Machine-learning estimates, not calculations

crystal, symmetry, case, theory, remark, result
zinc-blende CdTe, -, nearest-neighbor pair of a Ni_i interstitial and an As_Te substitution, surrogate HSE06, -, stabilization energy of the pair in As_Te(-1) + Ni_i(+1) → As_Te–Ni_i(0) 0.61 eV
hexagonal GaN, -, single Se atom replacing N next to substitutional Mn on the Ga site, ML-estimated HSE06, -, stabilization energy of the pair in Mn_Ga(+1) + Se_N(+1) → Mn_Ga–Se_N(+2) 0.03 eV
HfZrO4, Pc, "Ta at a site normally held by Hf with W at a site normally held by Hf as its nearest neighbour, an ordered alloy", estimated HSE06, -, binding energy of the neutral pair 0.22 eV
zinc-blende GaP, F-43m, nearest-neighbour configuration of Mg at a site normally held by Ga and the V_Ga defect, ML-predicted HSE06, -, binding energy with the Fermi level at the valence band's top 1.03 eV
w-AlN, -, silver replacing an aluminum atom next to a N_i interstitial, surrogate HSE06, shallow levels aren't counted, ε(+1/0) − E_V 1.27 eV
diamond-cubic Ge, Fd-3m, Ru_Ge-Sb_Ge pair, estimated HSE06, -, binding energy (positive if they attract) (Ru_Ge(0) + Sb_Ge(+1) → Ru_Ge–Sb_Ge(+1)) 0.27 eV
α-Al2O3, R-3c, Si substituting for Al next to interstitial C, ML-HSE06, -, binding energy (positive if they attract) (Si_Al(+1) + C_i(+1) → Si_Al–C_i(+2)) -0.07 eV
bixbyite In2O3, Ia-3, Ga on O's site next to Sn on In's site, surrogate HSE06, -, "energy lowering upon pairing, Ga_O(0) + Sn_In(+1) → Ga_O–Sn_In(+1) 0.45 eV"
low quartz (SiO2), -, substitutional As on the Si sublattice next to substitutional Na on the Si sublattice, ML-estimated HSE06, shallow levels aren't counted, ε(+2/+1) above the valence band maximum 0.52 eV
monoclinic ZrO2, -, complex of O at an interstitial site and one N atom in place of a host O atom at nearest-neighbour separation, ML-predicted HSE06, -, binding energy evaluated at mid-gap 0.29 eV
anatase TiO2, -, defect pair of interstitial vanadium and a Mg-on-Ti substitution, ML-estimated HSE06 hybrid DFT, shallow levels aren't counted, transition level ε(−/2−) measured from the VBM 3.64 eV
zincite (ZnO), -, nearest-neighbour pair of the S-on-O substitution and the Fe_Zn substitutional defect, ML-estimated HSE06, shallow levels aren't counted, charge transition level (+1/0) below the conduction band minimum 0.72 eV